Surrogate-model predictions

{"compound": "R-3m YOF(0001) on I-42d MgGeP2(110)", "method": "surrogate r2SCAN+rVV10", "ideal work of separation [J m⁻²]": 0.42}
{"compound": "hexagonal Cd(0001)/tetragonal CaMoO4(001)", "method": "surrogate r2SCAN+rVV10", "remark": "this method failed a lab check: work of separation", "ideal work of separation [J m⁻²]": 0.47}